Surrogate-model predictions

With surrogate r2SCAN+rVV10, we obtain for Pm-3m Ti3AlC(100) on I4/mcm SrS2(112) (remark: this method failed a lab check: work of separation) a work of separation per unit area of 2.62 J/m2. Calculations on β-BiF3 (010) on matlockite-type BaHBr (001) with surrogate r2SCAN+rVV10 yield a work of separation per unit area of 0.45 J/m2. With surrogate r2SCAN+rVV10, we obtain for cubic HfW2 (110) on hexagonal MgB2 (10-11) a work of separation per unit area of 4.22 J/m2. With surrogate r2SCAN+rVV10, we obtain for AlB2-type ThNi2 (10-10) on FeB-type TiB (210) a work of separation per unit area of 4.66 J/m2. Calculations on face-centered cubic Au (111) on D03 LaMg3 (110) with surrogate r2SCAN+rVV10 yield a work of separation per unit area of 2.76 J/m2. Calculations on C49 ZrSi2 (001) on rhombohedral Ga2O3 (01-12) with surrogate r2SCAN+rVV10 (remark: this method failed a lab check: work of separation) yield a work of separation per unit area of 2.01 J/m2. Calculations on P63/mmc Ru(10-11) on P4/mmm MnAl(201) with surrogate r2SCAN+rVV10 yield a work of separation per unit area of 4.43 J/m2. With surrogate r2SCAN+rVV10, we obtain for hexagonal Mo2GaC (0001) on cubic NiAl (111) a work of separation per unit area of 4.6 J/m2. With surrogate r2SCAN+rVV10, we obtain for cubic CuCl (100) on triclinic HfZrO4 (001) [baddeleyite (001)] a work of separation per unit area of 0.93 J/m2. With surrogate r2SCAN+rVV10, we obtain for orthorhombic ScAlN2 (100) [wurtzite (11-20)] on hexagonal K3As (0001) a work of separation per unit area of 0.9 J/m2. Calculations on Fm-3m HgF2(100) on I4/mmm K2MgH4(001) with surrogate r2SCAN+rVV10 yield a work of separation per unit area of 0.91 J/m2. With surrogate r2SCAN+rVV10, we obtain for tetragonal NbTe4 (100) on bct In (110) a work of separation per unit area of 0.65 J/m2. Calculations on cubic YMg (100) on trigonal ZrS2 (0001) with surrogate r2SCAN+rVV10 (remark: this method failed a lab check: work of separation) yield a work of separation per unit area of 2.38 J/m2. With surrogate r2SCAN+rVV10, we obtain for Fd-3m Si(100) on Pnma CaSnO3(010) a work of separation per unit area of 1.97 J/m2. With surrogate r2SCAN+rVV10, we obtain for face-centered cubic Al (111) on chalcopyrite AgGaTe2 (110) (remark: this method failed a lab check: work of separation) a work of separation per unit area of 0.76 J/m2. With surrogate r2SCAN+rVV10, we obtain for the CaTiO3 (001)/CuAu (101) interface (remark: this method failed a lab check: a work of adhesion's change between two substrates) an interface separation energy of 0.76 J/m2. With surrogate r2SCAN+rVV10, we obtain for cubic LaB6 (111) on face-centered cubic Au (111) a work of separation per unit area of 1.83 J/m2. Calculations on Fm-3m Na2Te(111) on Cmcm Ca3VN3(010) with surrogate r2SCAN+rVV10 yield a work of separation per unit area of 0.79 J/m2. With surrogate r2SCAN+rVV10, we obtain for D0a Cu3Al (100) on monoclinic TaSb2 (001) a work of separation per unit area of 2.75 J/m2. Calculations on P-6m2 TaN(10-11) on Fm-3m Pt(110) with surrogate r2SCAN+rVV10 yield a work of separation per unit area of 5.5 J/m2. With surrogate r2SCAN+rVV10, we obtain for tetragonal MoSi2 (101) on tetragonal Ni3P (110) a work of separation per unit area of 3.33 J/m2. With surrogate r2SCAN+rVV10, we obtain for tetragonal V3B2 (201) on cubic HgF2 (100) (remark: this method failed a lab check: work of separation) a work of separation per unit area of 4.1 J/m2. Calculations on tetragonal Hf2Ge (112) on full-Heusler Co2MnSn (111) with surrogate r2SCAN+rVV10 yield a work of separation per unit area of 4.29 J/m2. With surrogate r2SCAN+rVV10, we obtain for cubic NbO (100) on rhombohedral KSmS2 (0001) (remark: this method failed a lab check: work of separation) a work of separation per unit area of 0.58 J/m2.